Surrogate-model predictions

Fm-3m RbCl(100) on P-3m1 La2O3(0001) by ML-predicted r²SCAN+rVV10 => work of separation 0.4 J/m²
P42/mnm NiF2(101) on R-3 La4Ti3O12(01-12) by ML-predicted r²SCAN+rVV10 => work of separation 1.5 J/m²
LuS(100) [Fm-3m] covered by TiN(100) [Fm-3m] by ML-predicted r²SCAN+rVV10 => work of separation 1 J/m²
AlAs(110) [F-43m] covered by Ti3AlN(110) [Pm-3m] by ML-predicted r²SCAN+rVV10 (remark: this method failed a lab check: work of separation) => work of separation 2.9 J/m²
Al(111) [Fm-3m] covered by TaGe2(10-11) [P6222] by ML-predicted r²SCAN+rVV10 => work of separation 2.3 J/m²
Pm-3m TiRu(111) on Pna21 ZnSiN2(010) by ML-predicted r²SCAN+rVV10 (remark: this method failed a lab check: work of separation) => work of separation 3.2 J/m²
Zr5Te6(11-20) [P-3m1] covered by Ti5Si3(10-10) [P63/mcm] by ML-predicted r²SCAN+rVV10 => work of separation 2.9 J/m²
NbB2(10-11) [P6/mmm] covered by NbGe2(0001) [P6222] by ML-predicted r²SCAN+rVV10 => work of separation 3 J/m²
MgGeN2(010) [Pna21] covered by Hf5Al3N(10-10) [P63/mcm] by ML-predicted r²SCAN+rVV10 (remark: this method failed a lab check: work of separation) => work of separation 2.2 J/m²
Ni3Se2(10-11) [R32] covered by FeAl3Si2(001) [Pbcn] by ML-predicted r²SCAN+rVV10 => work of separation 2.5 J/m²
Cu3Al(100) [Pmmn] covered by Nb2B3(010) [Cmcm] by ML-predicted r²SCAN+rVV10 => work of separation 3.7 J/m²
P-3m1 La2O2S(01-11) on P4/nmm LaSF(101) by ML-predicted r²SCAN+rVV10 => work of separation 1.2 J/m²
F-43m NiMnSb(110) on P63/mmc SrAgP(10-10) by ML-predicted r²SCAN+rVV10 (remark: this method failed a lab check: work of separation) => work of separation 1.1 J/m²
Ba2SnO4(001) [I4/mmm] covered by TmAu(111) [Pm-3m] by ML-predicted r²SCAN+rVV10 (remark: this method failed a lab check: work of separation) => work of separation 1.4 J/m²
Sn(101) [I41/amd] covered by Cr2AlC(0001) [P63/mmc] by ML-predicted r²SCAN+rVV10 => work of separation 3.3 J/m²
SrMoO4(001) [I41/a] covered by Pd3Te2(010) [Cmcm] by ML-predicted r²SCAN+rVV10 (remark: this method failed a lab check: work of separation) => work of separation 0.7 J/m²
CuInO2(01-12) [R-3m] covered by Hf2Ge(101) [I4/mcm] by ML-predicted r²SCAN+rVV10 (remark: this method failed a lab check: work of separation) => work of separation 2 J/m²
P42/n Nb3Si(100) on Fd-3m Y2Ti2O7(100) by ML-predicted r²SCAN+rVV10 (remark: this method failed a lab check: work of separation) => work of separation 1.8 J/m²
InSe(0001) [P63/mmc] covered by NaInSe2(10-11) [R-3m] by ML-predicted r²SCAN+rVV10 => work of separation 0.2 J/m²
CoB(001) [Pnma] covered by Lu(0001) [P63/mmc] by ML-predicted r²SCAN+rVV10 => work of separation 4.4 J/m²
Pm-3m TmTl(111) on P63mc CdBr2(0001) by ML-predicted r²SCAN+rVV10 (remark: this method failed a lab check: work of separation) => work of separation 0.9 J/m²
La4Ti3O12(0001) [R-3] covered by K2Te(111) [Fm-3m] by ML-predicted r²SCAN+rVV10 => work of separation 1 J/m²
Nb2Se(100) [C2/m] covered by Bi(01-12) [R-3m] by ML-predicted r²SCAN+rVV10 => work of separation 1.2 J/m²
Cmcm ZrSi(010) on F-43m AlP(100) by ML-predicted r²SCAN+rVV10 (remark: this method failed a lab check: work of separation) => work of separation 1.9 J/m²